These calculated values have been blurred a little, so none is exact.

The approximate r2SCAN+rVV10 functional places the work of interfacial separation per unit area for the Hf-ended SrHfO3(010)/Ag(111) interface (remark: this method failed a lab check: a work of adhesion's change between two substrates) at about 0.77 J m-2.
The approximate PBE0 number for the (0/+1) charge transition level above the VBM of an Y substitutional on Zr adjacent to a missing O atom in monoclinic ordered Hf0.5Zr0.5O2 (Pc, #7, an ordered alloy) is 4.5 eV.
Using approximate r2SCAN with HSE06 band edges, we find that the Schottky barrier height for electrons for a RhSn/ZnS(110) stack (remark: this method failed its lab check) is 2.0 eV.
Entry for Al on La's site next to Si on La's site in hexagonal La2O3 (P-3m1): approximate HSE06 metastable (-1/0) charge transition level above the VBM = 3.64 eV.
The predicted energy with respect to the main interfacial site when replacing Si in the first atomic layer of silicon for Ge on (111) Si with N substitution for either Ge or Si at the interface (1.95×10¹⁴ per cm²) (remark: another sort of site lies lower), using approximate r2SCAN, is about 0.51 eV.
Property: migration energy along [0 0 1]; system: migration of the Al interstitial in β-gallium oxide (3+ charge state); approximate r2SCAN value: 0.73 eV.
Estimated (0/+1) charge transition level above the VBM for Be on C's site next to P on C's site in C (Fd-3m) (approximate r2SCAN): 1.11 eV.
For the cubic Cu3TaSe4(110)/rhombohedral BiFeO3(11-20) interface, the interface separation energy expected from approximate r2SCAN+rVV10 is about 0.39 J m-2.
With the approximate dielectric-dependent hybrid + spin-orbit coupling functional, the VBO (LaAl0.75Sc0.25O3 − LaAlO3) for a LaAl0.75Sc0.25O3/LaAlO3 heterostructure, strained to LaAl0.75Sc0.25O3 (001) works out to about -0.02 eV.
We report the approximate HSE06 (Ansatz, unrelaxed) E_seg (bulk → site) for Se for Si in plane 1 (site 3, with 6 Ti and 2 Si as neighbours) at a contact of amorphous Ti0.50Si0.50 on Si, sample 11 as about -2.01 eV.
The approximate HSE06 functional places the binding energy of the complex (energy cost of separating the pair) for neutral pair from neutral constituents for Si on Ga's site next to Si on Ga's site in CuAu-I ordered InGaAs2 (P-4m2, an ordered alloy) (remark: Si_Ga–Si_Ga(+2) can rearrange into a lower defect) at about -0.17 eV.
According to approximate HSE06, the binding energy of the complex (energy cost of separating the pair) for neutral pair from neutral constituents for a F substitutional on O adjacent to a H interstitial in sinoite (disilicon dinitride oxide) (remark: the host may rearrange around F_O–H_i(0); the host may rearrange around F_O(0)) equals 4.49 eV.
Entry for a Cu substitutional on Zn adjacent to a Li substitutional on Zn in wurtzite zinc oxide: approximate PBE0 (-1/0) charge transition level above the VBM = about 1.21 eV.
For the binding energy of the complex (energy cost of separating the pair) for neutral pair from neutral constituents for a Si substitutional on Hf adjacent to a missing Hf atom in orthorhombic hafnium oxide (HfO2) (Pca21, #29) (remark: the host may rearrange around Si_Hf–v_Hf(0); v_Hf(0) can rearrange into a lower defect; the host may rearrange around v_Hf(0); v_Hf can rearrange into a lower defect), the approximate HSE06 value is about 0.82 eV.
Within the approximate r2SCAN (VASP, relaxed) approximation, the n-SBH change for Ga for Si in plane 3 (site 1, with 3 Ge and 1 Si as neighbours) at a contact of amorphous Ti0.50(Si,Ge)0.50 on Si0.5Ge0.5, sample 4 takes the value about 0.29 eV.
The approximate r2SCAN (VASP, on a learned potential's structure, cutoff ev: 450, mesh ang: 32, semicore: True) value of the average segregation energy per defect for the rhodium Σ11(113) boundary hosting phosphorus in interstitial void no. 1 is -0.6 eV.
Going by approximate HSE06, the binding energy of the complex (energy cost of separating the pair) for Fermi level in the middle of the gap for Te on Si's site next to interstitial F in diamond cubic Si (Fd-3m) should be 0.9 eV.
